# Machine-learning estimates for known or invented materials (not simulated directly)

formula & symmetry & method & ΔE_f [eV/atom] \\
\hline
Ta6Ti3ZnIr10Rh2 & R3m & ML-r2SCAN & -0.72 \\